Na2NpZnAgCl8 in Fm-3m was studied in ML-HSE, where its estimated E_g (direct) equals 3.4 eV.
the sodium copper fluoride Na2CuF4 in No. 12 was studied in ML-r2SCAN+U+rVV10, where its estimated E_g (direct) equals 2.9 eV.
Within ML-HSE, the copper zirconium selenide Cu3ZrSe3 in No. 148 is found to have an estimated E_g (direct) of 1.0 eV.
Within ML-r2SCAN+U, NiIn2SiO6 in Cc is found to have an estimated E_g (direct) of 2.2 eV.
SrB2C2 in I4/mcm was studied in ML-r²SCAN, where its estimated E_g (direct) equals 0.9 eV.
Within ML-HSE, the lanthanum osmium oxide La3OsO8 in No. 2 is found to have an estimated E_g (direct) of 1.5 eV.
the copper nickel fluoride CuNiF7 in No. 2 was studied in ML-HSE, where its estimated E_g (direct) equals 2.0 eV.
Within ML-HSE06+D3, Pb2As2Te5 in P-3m1 is found to have an estimated E_g (direct) of 0.7 eV.
Within ML-r2SCAN+rVV10, the potassium thorium telluride K2ThTe3 in No. 12 is found to have an estimated E_g (direct) of 2.3 eV.
Within ML-r2SCANh, Cd2Ta2O7 in Fd-3m is found to have an estimated E_g (direct) of 3.8 eV.
YAlTe2Cl2 in No. 13 was studied in ML-HSE, where its estimated E_g (direct) equals 2.5 eV.
the hafnium copper oxide Hf7Cu2O16 in No. 139 was studied in ML-r2SCAN+U, where its estimated E_g (direct) equals 1.6 eV.
the gallium tin sulfide Ga2SnS4 in No. 91 was studied in ML-r2SCAN+U+rVV10, where its estimated E_g (direct) equals 1.7 eV.
Within ML-r2SCAN+rVV10, the cesium platinum silicide Cs2PtSi in No. 110 is found to have an estimated E_g (direct) of 0.5 eV.
ordered Zn0.25Cd0.75CO3 in No. 5 was studied in ML-HSE, where its estimated E_g (direct) equals 5.2 eV.
C5H15NO6As2 in No. 2 was studied in ML-r2SCAN+rVV10, where its estimated E_g (direct) equals 5.5 eV.
Within ML-HSE, BaCuTeO6 in No. 149 is found to have an estimated E_g (direct) of 1.9 eV.
ordered ZnSe0.8S0.2 in No. 119 was studied in ML-r²SCAN, where its estimated E_g (direct) equals 2.0 eV.
NiGeSe3 in C2/m was studied in ML-HSE, where its estimated E_g (direct) equals 1.9 eV.
Within ML-r2SCAN+rVV10, Na2Mg6CdSe2S6 in Pm is found to have an estimated E_g (direct) of 2.9 eV.
Within ML-HSE, BBi2Ti3(PO4)6 in P1 is found to have an estimated E_g (direct) of 1.7 eV.
Ba2LaNpS6 in P21/c was studied in ML-r2SCAN+U, where its estimated E_g (direct) equals 1.0 eV.
BaLiAsS4 in I-4 was studied in ML-HSE, where its estimated E_g (direct) equals 3.1 eV.
the potassium silver sulfide KAgS5 in No. 72 was studied in ML-HSE, where its estimated E_g (direct) equals 2.6 eV.
Al3In2H5Se2S3 in No. 2 was studied in ML-r2SCAN+rVV10, where its estimated E_g (direct) equals 2.9 eV.
Within ML-r²SCAN, LiAg3Pb2C4O12 in No. 15 is found to have an estimated E_g (direct) of 2.9 eV.
Within ML-HSE06+D3, Mg3Mn2TeSe4 in No. 44 is found to have an estimated E_g (direct) of 3.0 eV.
Ac2Sc3Cu2HgO11 in No. 160 was studied in ML-r2SCAN+U, where its estimated E_g (direct) equals 0.3 eV.
KCuThSeS2 in No. 2 was studied in ML-r2SCAN+rVV10, where its estimated E_g (direct) equals 1.9 eV.
Within ML-HSE, LiN3O8 in No. 221 is found to have an estimated E_g (direct) of 4.8 eV.
Cr3SnGeMoO11 in No. 11 was studied in ML-r2SCAN+U, where its estimated E_g (direct) equals 1.4 eV.
Within ML-r²SCAN, the calcium magnesium ruthenium hydride CaMg2RuH8 in No. 164 is found to have an estimated E_g (direct) of 3.2 eV.